These calculated values have been blurred a little, so none is exact.

For Cu2HgGeS4(110) with a Sc2C(01-11) overlayer (remark: this method failed a lab check: a barrier's change between two metals on one substrate), the p-SBH at the approximate r2SCAN+rVV10 with HSE06 band edges level of theory is 0.9 eV.
The p-SBH that approximate r2SCAN with HSE06 band edges assigns to a film of LaGa2 on SiGe(110) (remark: this method failed its lab check) is about 0.8 eV.
We consider amorphous La0.6Hf0.4O1.7 on GaN (remark: a learned potential made the glass), for which the approximate r2SCAN with hybrid band edges Ev(GaN) - Ev(La0.6Hf0.4O1.7) is 0.86 eV.
Entry for Ti2AlN on diamond(001) (remark: this method failed its lab check): approximate r2SCAN with HSE06 band edges p-SBH = about 1.26 eV.
The p-SBH for crystalline Zr3TiN4 deposited on amorphous HfO2, with 7 O/nm² at the interface (remark: a learned potential made the glass; doubtful), according to approximate r2SCAN with HSE06 band edges, is about 3.8 eV.
The value we adopt for the approximate r2SCAN+rVV10 with HSE06 band edges p-SBH of tetragonal GeO2(100) with an Ag(100) overlayer (remark: this method failed a lab check: a barrier's change between two metals on one substrate) is 4.63 eV.
For Nb on InAs(001) (remark: this method failed a lab check: a barrier's change between two contacts on one III–V crystal; this method failed a lab check: a barrier's change between two nitrides or other such compounds on Si or Ge), the p-SBH at the approximate r2SCAN with HSE06 band edges level of theory is about 0.8 eV.
Method: approximate r2SCAN+rVV10 with HSE06 band edges; property: p-SBH; structure: Hf2N2S(01-11) with a NbAs(001) overlayer (remark: this method failed a lab check: a barrier's change between two metals on one substrate); value: about 1.79 eV.
Turning to InGaP2(112) [zincblende (110)] with a δ-NbN(100) overlayer (remark: this method failed a lab check: a barrier's change between two metals on one substrate), the approximate r2SCAN+rVV10 with HSE06 band edges p-SBH amounts to 0.1 eV.
In this work, the p-SBH for a film of HfGa2 on GaAs(001) (remark: this method failed its lab check) at the approximate r2SCAN with HSE06 band edges level is 0.7 eV.
At the approximate r2SCAN with HSE06 band edges level, the p-SBH for a film of ScNi on AlGaN2(0001) (remark: this method failed its lab check) is 3.9 eV.
System: a film of MgIn on GaN(000-1) (remark: this method failed its lab check); functional: approximate r2SCAN with HSE06 band edges; p-SBH: about 3.1 eV.
